ML-hybrid DFT (HSE06) gives O-site F (FO) in TiCS2O8 (space group Ia-3d, #230) (remark: further charges may be stable) a transition level above valence band (+1/0) of 2.39 eV.